Machine-learning estimates, not calculations

estimated r2SCAN+rVV10 run on monoclinic ZrTe₃(001)/tetragonal Ba₂ZrO₄(001) (remark: this method failed a lab check: work of separation) finished: work of separation = 0.4 J/m²
estimated r2SCAN+rVV10 run on hexagonal BaAgSb(10-12)/monoclinic MgV₂O₆(001) finished: work of separation = 1.1 J/m²
estimated r2SCAN+rVV10 run on F-43m YNiBi(110) on Fm-3m Na2O(110) finished: work of separation = 1.1 J/m²
estimated r2SCAN+rVV10 run on P63/mmc Ti2AlC(0001) on R-3m CuInO2(01-12) (remark: this method failed a lab check: work of separation) finished: work of separation = 3.9 J/m²
estimated r2SCAN+rVV10 run on I4/mmm Pt2Si(112) on Fm-3m SrF2(111) (remark: this method failed a lab check: work of separation) finished: work of separation = 0.4 J/m²
estimated r2SCAN+rVV10 run on P63/mmc Hf2S(0001) on I4/m CsAgO(110) (remark: this method failed a lab check: work of separation) finished: work of separation = 2.3 J/m²
estimated r2SCAN+rVV10 run on I4/mcm Fe2B(101) on Pm-3m ZrRu(100) finished: work of separation = 4.5 J/m²
estimated r2SCAN+rVV10 run on tetragonal NbP(103)/hexagonal Ti₅Si₃(10-10) finished: work of separation = 3.8 J/m²
estimated r2SCAN+rVV10 run on cubic NiAl(110)/cubic V(110) finished: work of separation = 4.1 J/m²
estimated r2SCAN+rVV10 run on cubic CoAl(110)/cubic ZrOS(110) (remark: this method failed a lab check: work of separation) finished: work of separation = 1.7 J/m²
estimated r2SCAN+rVV10 run on orthorhombic ZrSi₂(021)/trigonal Mg₃Sb₂(10-11) (remark: this method failed a lab check: work of separation) finished: work of separation = 0.8 J/m²
estimated r2SCAN+rVV10 run on hexagonal InN(0001)A/tetragonal SrO₂(001) finished: work of separation = 0.6 J/m²
estimated r2SCAN+rVV10 run on I-4 Cu2ZnSnS4(001) on C2221 Y3TaO7(010) finished: work of separation = 1.3 J/m²
estimated r2SCAN+rVV10 run on Pm-3m YAg(110) on Fm-3m DyH2(110) finished: work of separation = 1.8 J/m²
estimated r2SCAN+rVV10 run on cubic Rh(100)/tetragonal CuAl₂(110) finished: work of separation = 5.2 J/m²
estimated r2SCAN+rVV10 run on P6/mmm MgB2(10-11) on P63/mcm Y5Ge3(10-10) finished: work of separation = 2.8 J/m²